However they are worded, all statements below give machine-learned estimates of the named method's results, not calculations or measurements. Some random noise has been added.

Within estimated HSE06, the binding energy E$_b$ for neutral pair from neutral constituents (energy released on pairing) for a complex of an Al-for-Ge substitution and the Fe interstitial in zinc-blende GeSi (F$\bar{4}$3m, ordered mixed crystal) comes to about 1.0 eV.
Q: What is the estimated r2SCAN work of separation (relaxed, with the impurity staying on whichever surface gives the lower energy) for the Co(0001)/A-type sesquioxide-type La2O3(0001) junction incorporating N impurities at 1.0e15 cm⁻² (remark: not checked against measurements)? A: 0.6 J/m².
The estimated HSE06 functional places the E_bind (neutral pair from neutral constituents, energy cost of separating the pair) for the (O_Ge–Al_i) defect complex in zinc-blende Si0.5Ge0.5 (ordered alloy structure) at 3.66 eV.
With exchange and correlation described by estimated HSE06, the E_bind (neutral defects, energy cost of separating the pair) for H on Ge's site next to interstitial Hf in zinc-blende SiGe (F-43m, an ordered alloy) is 2.79 eV.
The short answer is that the estimated HSE06 pairing energy (neutral pair from neutral constituents, positive means attraction) for the Cd_Ga-Ca_Ga complex in wurtzite GaN (P63mc) is 0.5 eV.
Evaluating the binding energy for neutral pair from neutral constituents (energy cost of separating the pair) for a complex of Se replacing O and an interstitial Co atom in wurtzite zinc oxide (P63mc, #186) with estimated HSE06 gives 0.5 eV.
Estimated HSE06 puts the binding energy of the complex for neutral defects (isolated defects minus complex) for the Zr_i–Ni_i center in zincblende SiGe (F-43m, chemically ordered alloy) at 1.1 eV.
According to estimated r2SCAN, the dopant segregation energy (positive if the dopant prefers the semiconductor interior to every interface site) for an interstitial Mo atom at the plane of contact between a-TaYO4 and Si(001) (remark: an idealized interface; a learned potential made the glass) equals 0.1 eV.
The table lists the estimated HSE06 binding energy (neutral defects, positive = bound) for interstitial C next to interstitial vanadium in ZrSiO4 (I41/amd) as 4.6 eV.
The estimated r2SCAN result for the relaxed separation work (lower of the values for leaving the impurity on the film or on the substrate) of the Ag(111)-on-X1 oxyorthosilicate-type La2SiO5(-101) interface carrying an amount of O equivalent to 0.85 ML (remark: not checked against measurements) is 0.59 J/m².
Next is ruthenium diboride-type RuB2(110) coated with Sb(0001), with F at 3.8 atoms per nm² at the boundary (remark: not checked against measurements), where estimated r2SCAN puts the relaxed separation energy per unit area at about 0.4 J/m².
